Li2RhIr (space group I-4) | ML-DFT-r2SCAN | free-carrier plasma frequency 4.93 eV
InxGa1−xAs (x = 0.1875)/Al0.0625Ga0.9375As0.1875P0.8125 heterostructure grown on Al0.625Ga0.375P(001) | ML-HSE06 + SOC (remark: this method failed a lab check) | ΔE_c (Al0.0625Ga0.9375As0.1875P0.8125 relative to In0.1875Ga0.8125As) 0.29 eV
ordered CdTe0.2S0.8(310) surface (space group I-4) | ML-r2SCAN+rVV10 | surface energy 0.56 J/m^2
Ga on amorphous HfO2 with 4.5 O/nm² between them | ML-DFT-r2SCAN (remark: a learned potential made the glass) | unrelaxed W_ad 2.61 J/m^2
AuCl (space group I41/amd), S on Cl's site | ML-r2SCAN+rVV10 with HSE06 band edges (remark: further charges may be stable) | (-1/0) acceptor level above the valence band 1.08 eV
AgMg2AlTe4 (space group I-42m) | ML-DFT-HSE06 | predicted energy band gap 2.69 eV
InAs/InxGa1−xAs (x = 0.25) heterostructure grown on InP(001) | ML-HSE06 + SOC (remark: this method failed a lab check) | ΔE_v (InAs relative to In0.25Ga0.75As) 0.05 eV
As2Cr2O11 (space group Pnma), hydrogen interstitial defect (H(i)), in the growth that favours it most | ML-r2SCAN with HSE06 band edges (remark: further charges may be stable) | defect formation energy E^f for a mid-gap Fermi level -0.06 eV
InMg3Sn (space group P2_1/m), tin interstitial migration, path: the easiest | ML-r2SCAN on a learned potential's paths | migration energy barrier 0.30 eV
Bi2CdO4 (space group I4_1/amd), at 300 K | ML-DFT-r2SCAN | κ_lat without phonon-isotope scattering 2.44 W/mK
YGa2 on In2AsP (001) | ML-r2SCAN with HSE06 band edges (remark: this method failed a lab check) | Φ_Bn -0.24 eV
Ge6Si5 (space group C2/c), Ge and Si on each other's sites, charge: 0 | ML-DFT-r2SCAN | antisite pair formation energy (nearby sites) -0.04 eV
I2KO5(001) surface (space group I4/m) | ML-r2SCAN+U | surface energy 0.27 J/m^2
ErGeLi (space group P-62m) | ML-r2SCAN, quasi-harmonic to first order | α_V/3 at room temperature (r2SCAN) 13.5 ppm/°C
FLa7Mn3O13 (space group R3c), at 300 K | ML-r2SCAN+U | κ_lat without phonon-isotope scattering 2.08 W/mK
ScCl3 (space group R-3) | ML-r2SCAN+U+rVV10 | average electron effective mass 5.3 m0
Mg2AlGe2P5 (space group P21), interstitial P | ML-DFT-HSE06 (remark: further charges may be stable) | (0/+1) donor level above the valence band 0.97 eV
As4Si2Sn (space group P-42m) | ML-DD-r2SCANH with spin-orbit coupling | predicted energy band gap 0.49 eV
a-Zr21.4Sr8Si5.4Al1.4O63.8 | ML-r2SCAN+rVV10 (remark: a learned potential made the glass) | material density 4.66 g/cm^3
SrCa2YS4 (space group P2/m) | ML-DFT-r2SCAN | free-carrier plasma frequency 3.51 eV
INU (space group P4/nmm), neutral nitrogen vacancy (V(N)), N-rich | ML-DFT-r2SCAN | defect formation enthalpy ΔH_f 3.67 eV
InTa4 (space group Im-3m) | ML-r2SCAN+rVV10 | formation energy 0.11 eV per atom
CuMn5O16P4 (space group P2_1) | ML-r2SCAN+U | shear modulus μ 37.2 GPa
N48RuW7Zr24(010) surface (space group Cm) | ML-DFT-r2SCAN | surface energy 1.64 J/m^2
GeHfO6Zn2 (space group P2_1/c), neutral oxygen vacancy (V(O)), O-rich | ML-DFT-r2SCAN | defect formation enthalpy ΔH_f 5.01 eV
N3Pd10Tc3 (space group Cm) | ML-r2SCAN, from the Fermi surface | mean free-carrier plasma frequency ω_pl 2.77 eV
AgC6F5 (space group P-1) | ML-DD-RSH-CAM with spin-orbit coupling | predicted energy band gap 5.75 eV
ZnTiO3 (space group R-3), Nb on Ti's site | ML-DD-RSH-CAM (remark: further charges may be stable) | (0/+1) donor level above the valence band 4.64 eV
In5ScSr (space group P4/mmm), neutral indium vacancy (V(In)), In-rich | ML-DFT-r2SCAN | defect formation enthalpy ΔH_f 0.74 eV
In-doped Al at 650 K | ML-DFT-r2SCAN | GB segregation free energy -0.50 eV
Mn2Se2Te(112) surface (space group Immm) | ML-DFT-r2SCAN | surface energy 0.33 J/m^2
CeCu2Ge2 (space group I4/mmm) | ML-DFT-r2SCAN | electrical resistivity at 300 K 25.1 μΩ cm